Predictions of a model fitted to DFT for materials that may not exist (not calculations).

ML-hybrid DFT (HSE06) run on Ca3Nb2Re2Bi2O18 (P-1) finished: estimated band gap Eg = 3.13 eV
ML-r²SCAN+rVV10 run on rhombohedral Al1 Cd1 Sb1 Te1 (R3m, #160) (remark: without LO-TO splitting) finished: highest Γ-point phonon frequency = 308 cm^-1
ML-DFT (r2SCAN) run on monoclinic Ir2 Nb2 Si1 Sn1 (Pm, #6), (031) face, from the bulk band edges finished: VBM depth below vacuum = 4.68 eV
ML-r²SCAN with HSE06 band edges run on Ti2N on 4H-SiC(000-1) (remark: this method failed a lab check) finished: barrier height ΦBn = 1.54 eV
ML-DFT (r2SCAN) run on amorphous La69Sc31 oxide (remark: a learned potential made the glass) finished: static relative permittivity εr = 25.0
ML-r²SCAN+rVV10 run on B0.892C0.108:H glass (17 at.% H, density 1.921 g/cm³) (remark: a learned potential made the glass) finished: formation energy per atom = 0.19 eV per atom
ML-r²SCAN+rVV10 run on Ta-Si-N glass (32 at.% Si and 30 at.% N, balance Ta, density 2.796 g/cm³) (remark: a learned potential made the glass) finished: formation energy per atom = -0.47 eV per atom
ML-DFT (r2SCAN) run on tetragonal Ca2 Ge4 Ir3 Pd1 (P-4m2, #115) finished: shear modulus G = 28.9 GPa
ML-DFT (r2SCAN) run on Na3SbS3 (P213) finished: shear modulus G = 13.3 GPa
ML-DFT (r2SCAN) run on NiW on amorphous ZrO2 (remark: a learned potential made the glass) finished: rigid work of separation = 2.56 J m⁻²
ML-DFT (r2SCAN) run on Sc4Ta2Ga3C3 (C2/c) finished: ΔHf = -0.72 eV per atom
ML-r²SCAN with HSE06 band edges run on interface between TaB2 and Ge(001) (remark: this method failed a lab check) finished: barrier height ΦBn = 0.59 eV
ML-r²SCAN+rVV10 run on rhombohedral Co2 F12 Mg1 Mn2 Pd1 (R3c, #161) finished: shear modulus G = 30.5 GPa
ML-r²SCAN+rVV10 run on hexagonal Ir2 Sr1 (P63/mmc, #194), (10-16) face finished: vacuum work function = 3.10 eV
ML-HSE06+SOC run on InxAl1−xAs (x = 0.1875)–Al0.375Ga0.625As0.8125Sb0.1875 heterointerface, coherently strained to (110)-oriented GaAs (remark: this method failed a lab check) finished: CBO (second layer relative to the first layer) = 0.18 eV
ML-r²SCAN+rVV10 run on Ge-Se-In glass (37 at.% Se and 19 at.% In, balance Ge) (remark: a learned potential made the glass) finished: Young modulus = 44.7 GPa
ML-DFT (r2SCAN) run on largely disordered Pt3La/amorphous ZrO2 (remark: a learned potential made the glass) finished: rigid work of separation = 3.05 J m⁻²
ML-r²SCAN+rVV10 run on ML MoTe2/Ag(110) interface finished: unrelaxed W_sep = 0.80 J m⁻²
ML-DFT (r2SCAN) run on monoclinic Ga2 Sr3 (C2/m, #12), paired Ga-on-Sr and Sr-on-Ga antisites, charge: 0 finished: formation energy of a close antisite pair = 2.40 eV
ML-r²SCAN+rVV10 run on lanthanum hafnium aluminum oxide glass (Hf/(La+Hf+Al) = 0.34, Al/(La+Hf+Al) = 0.24) (remark: a learned potential made the glass) finished: Young modulus = 106 GPa
ML-DFT (r2SCAN) run on tetragonal Ga7 Mn1 Nb1 Si15 (P-4m2, #115) finished: intraband plasma frequency = 1.62 eV
ML-DFT (r2SCAN) run on orthorhombic In1 Pt2 Sr2 (Fdd2, #43) finished: resistivity ρ at 300 K = 71 μΩ-cm
ML-DFT (r2SCAN) run on amorphous Si87Al8Ta5 oxide (remark: a learned potential made the glass) finished: formation energy per atom = -2.92 eV per atom
ML-DFT (r2SCAN) run on monoclinic Hf2 N10 Sb1 V2 Y3 (Pm, #6), (010) face finished: VBM depth below vacuum = 3.83 eV